Estimated by a model fitted to DFT

zinc-blende InP in No. 216, Ga-H pair (Ga_P–H_i) by ML-estimated HSE06 -> E_b for Ga_P′′ + H_i^{•} → (Ga_P-H_i)′ (positive means attraction) 1.37 eV
wurtzite GaN, Be-Hf pair (Be_Ga–Hf_Ga) by ML-HSE06 -> E_b for neutral defects (positive means attraction) 3.38 eV
monoclinic HfO2 in No. 14, Te-Cu pair (Te_O–Cu_i) by ML-HSE06 (remark: shallow levels aren't counted) -> (+/-) charge transition level above the VBM 4.71 eV
ordered Hf0.5Zr0.5O2 in No. 7, Ag-Re pair (Ag_Zr–Re_Zr), ordered alloy by estimated HSE06 -> E_b for Ag_Zr′′′ + Re_Zr^{•••} → (Ag_Zr-Re_Zr)^{×} (positive means attraction) 1.71 eV
diamond (C), B-Cl pair (B_C–Cl_C) by ML-estimated HSE06 -> E_b for B_C′ + Cl_C^{×} → (B_C-Cl_C)′ (positive means attraction) 1.14 eV
4H-SiC in P63mc, F on C's site next to I on C's site by ML-estimated HSE06 (remark: shallow levels aren't counted) -> (0/-) charge transition level above the VBM 2.9 eV
monoclinic ZrO2 in P21/c, Li on Zr's site next to Si on Zr's site by ML-HSE06 (remark: shallow levels aren't counted) -> (0/-) charge transition level above the VBM 1.08 eV
ZnTe in No. 216, Cu-Sr pair (Cu_Zn–Sr_Zn) by ML-HSE06 (remark: shallow levels aren't counted) -> (0/-) charge transition level above the VBM 0.35 eV
w-AlN, B-Ga pair (B_Al–Ga_N) by surrogate HSE06 (remark: shallow levels aren't counted) -> (4+/2+) charge transition level above the VBM 1.05 eV
CaF2 in No. 225, Mo_i migration, fluorite-type, q = +2 by surrogate r2SCAN -> migration barrier 2.14 eV
SnO in No. 129, V_O-mediated S_O diffusion, tetragonal, q = +2 by ML-estimated HSE06 -> migration barrier 1.52 eV
monoclinic Ga2O3, C-N pair (C_O–N_O) by ML-predicted HSE06 -> E_b for neutral defects (positive means attraction) 1.56 eV
cubic GaAs, Sn-Be pair (Sn_Ga–Be_i) by ML-predicted HSE06 (remark: shallow levels aren't counted) -> (3+/+) charge transition level above the VBM 0.57 eV
β-Si3N4 in No. 176, C-Re pair (C_N–Re_Si) by ML-predicted HSE06 -> E_b for E_F at the CBM (positive means attraction) -1.38 eV
c-In2O3, F-S pair (F_O–S_O) by ML-predicted HSE06 (remark: shallow levels aren't counted) -> (7+/5+) charge transition level above the VBM 0.46 eV
alpha-quartz SiO2 in No. 154, Al-Si pair (Al_Si–Si_O) by ML-estimated HSE06 (remark: shallow levels aren't counted) -> (2-/3-) charge transition level above the VBM 6.16 eV
corundum (Al2O3), Ga-Zr pair (Ga_O–Zr_Al) by ML-predicted HSE06 -> E_b for neutral defects (positive means attraction) 3.51 eV
wurtzite ZnO in No. 186, Fe-H pair (Fe_i–H_i) by estimated HSE06 -> E_b for neutral defects (positive means attraction) 0.25 eV
A-type La2O3, Si-Li pair (Si_La–Li_i) by ML-estimated HSE06 -> E_b for neutral defects (positive means attraction) 1.19 eV
2H-MoS2 in P63/mmc, N on S's site next to interstitial Mn by surrogate HSE06 -> E_b for neutral defects (positive means attraction) 2.09 eV
diamond cubic Si in No. 227, Cl-Ni pair (Cl_i–Ni_i) by ML-predicted HSE06 -> E_b for Cl_i^{•} + Ni_i^{×} → (Cl_i-Ni_i)^{•} (positive means attraction) 0.27 eV
TiO2 in No. 141, F_i migration, anatase, q = -1 by ML-r2SCAN -> migration barrier 0.49 eV
SiGe in F-43m, Ta migration by the interstitial mechanism, ordered zinc-blende, charge -1 by ML-HSE06 -> migration barrier 2.01 eV